Rough figures, taken from calculations and perturbed at random

| crystal | space group | system | method | remark | result |
|---|---|---|---|---|---|
| monoclinic HfO2 | - | Cu_i–S_O pair | approximate HSE06 | the host may rearrange around S_O–Cu_i(+8); S_O–Cu_i(+8) may not be converged; S_O–Cu_i(+7) may not be converged; the host may rearrange around S_O–Cu_i(+7); a level of S_O–Cu_i may be missing | (8+/7+) defect level above the top of the valence band 0.04 eV |
| wurtzite GaN | P63mc | Mn on Ga's site next to Zn on Ga's site | approximate HSE06 | - | (1+/0) defect level above the top of the valence band 0.88 eV |
| HfZrO4 | Pc | Sc on Hf's site next to Y on Zr's site, an ordered alloy | approximate HSE06 | the host may rearrange around Sc_Hf–Y_Zr(+1) | (1+/0) defect level above the top of the valence band 0.5 eV |
| InP | - | Ga_P | approximate HSE06 | Ga_P(+1) can rearrange into a lower defect | (4+/1+) defect level above the top of the valence band -0.37 eV |
| monoclinic ZrO2 | P21/c | Sr_Zr–Ca_Zr pair | approximate HSE06 | the host may rearrange around Ca_Zr–Sr_Zr(-2) | (2−/4−) defect level above the top of the valence band 1.87 eV |
| MgO | - | H_i–Ti_Mg pair | approximate HSE06 | - | (3+/2+) defect level above the top of the valence band 2.83 eV |
| 3C-SiC | F-43m | vacancy of Si next to a vacancy of Si | approximate HSE06 | v_Si–v_Si(0) can rearrange into a lower defect; v_Si–v_Si(-2) can rearrange into a lower defect | (0/2−) defect level above the top of the valence band 1.69 eV |
| beta-Ga2O3 | - | V_Ga–S_O pair | approximate HSE06 | S_O–v_Ga(+5) may not be converged; S_O–v_Ga(+3) can rearrange into a lower defect; S_O–v_Ga can rearrange into a lower defect | (5+/3+) defect level above the top of the valence band 1.29 eV |
| hafnon (HfSiO4) | - | V_O–La_Hf pair | approximate HSE06 | - | (2−/3−) defect level above the top of the valence band 7.08 eV |
| alpha-Al2O3 | R-3c | F on O's site next to La on Al's site | approximate HSE06 | some electrons of F_O–La_Al(-2) may be the host's own | (1−/2−) defect level above the top of the valence band 6.49 eV |
| wurtzite AlN | P63mc | Ga on Al's site next to a vacancy of N | approximate HSE06 | - | (2+/1+) defect level above the top of the valence band 0.48 eV |